Machine-learning estimates for materials that may not exist (not simulated directly).

We ran an ML model of a dielectric-dependent hybrid + SOC on KₓAg₁₋ₓNbO₃ (x = 0.5)/LaAlₓY₁₋ₓO₃ (x = 0.5), coherently strained to (001)-oriented Ba₀.₅Pb₀.₅ZrO₃ (remark: this method failed a lab check) and found that its CBM of the second layer relative to the first layer is 3.35 eV.
When β-Al1.5In0.25Ga0.25O3/β-Al0.5In0.5GaO3 on β-In0.25Ga1.75O3(010) is calculated with an ML model of a dielectric-dependent hybrid + SOC (remark: this method failed a lab check), the CBM of the second layer relative to the first layer is -0.98 eV.
We ran an ML model of a dielectric-dependent hybrid + SOC on AgTaO₃/AgNbO₃, coherently strained to (001)-oriented SrTiO₃ (remark: this method failed a lab check) and found that its CBM of the second layer relative to the first layer is -0.82 eV.
We ran an ML model of a dielectric-dependent hybrid + SOC on SrZrₓTi₁₋ₓO₃ (x = 0.25)/PbTiO₃, coherently strained to (001)-oriented LaGaO₃ (remark: this method failed a lab check) and found that its CBM of the second layer relative to the first layer is -0.17 eV.
We ran an ML model of a dielectric-dependent hybrid + SOC on β-Ga2O3/β-Al0.5In0.5GaO3 on β-Al0.75Ga1.25O3(010) (remark: this method failed a lab check) and found that its CBM of the second layer relative to the first layer is -0.18 eV.
When β-(InₓGa₁₋ₓ)₂O₃ (x = 0.125)/β-AlₓIn₁₋ₓGaO₃ (x = 0.5), coherently strained to (−201)-oriented β-Ga₂O₃ is calculated with an ML model of a dielectric-dependent hybrid + SOC (remark: this method failed a lab check), the CBM of the second layer relative to the first layer is 0.14 eV.
When KTaO₃/BaₓPb₁₋ₓHfO₃ (x = 0.5), coherently strained to (001)-oriented La₀.₅Bi₀.₅ScO₃ is calculated with an ML model of a dielectric-dependent hybrid + SOC (remark: this method failed a lab check), the CBM of the second layer relative to the first layer is 1.02 eV.
When β-Al1.5In0.25Ga0.25O3/β-Al0.5In0.25Ga1.25O3 on β-Ga2O3(010) is calculated with an ML model of a dielectric-dependent hybrid + SOC (remark: this method failed a lab check), the CBM of the second layer relative to the first layer is -0.73 eV.
We ran an ML model of a dielectric-dependent hybrid + SOC on PbSnO₃/LaScO₃, coherently strained to (001)-oriented K₀.₅Ag₀.₅NbO₃ (remark: this method failed a lab check) and found that its CBM of the second layer relative to the first layer is 2.61 eV.
When Sr₀.₅Ca₀.₅Hf₀.₇₅Sn₀.₂₅O₃/SrHfO₃, coherently strained to (001)-oriented NdScO₃ is calculated with an ML model of a dielectric-dependent hybrid + SOC (remark: this method failed a lab check), the CBM of the second layer relative to the first layer is -0.20 eV.
When KSbO₃/KTaₓNb₁₋ₓO₃ (x = 0.5), coherently strained to (001)-oriented SrTiO₃ is calculated with an ML model of a dielectric-dependent hybrid + SOC (remark: this method failed a lab check), the CBM of the second layer relative to the first layer is 2.25 eV.
We ran an ML model of a dielectric-dependent hybrid + SOC on NaSbO3/Ba0.5Sr0.5Zr0.25Sn0.75O3 on SrTiO3(001) (remark: this method failed a lab check) and found that its CBM of the second layer relative to the first layer is 2.43 eV.